Rough figures, taken from calculations and perturbed at random

According to approximate HSE06, C on O's site next to Ti on Hf's site in HfZrO4 (space group Pc) (an ordered alloy) (remark: the host may rearrange around C_O(+4)) has a binding energy (Fermi level at mid-gap) of 1.27 eV.
According to approximate HSE06, a complex of F on the O site and La at a Hf site in ferroelectric orthorhombic HfO2 has a neutral binding energy of 5.28 eV.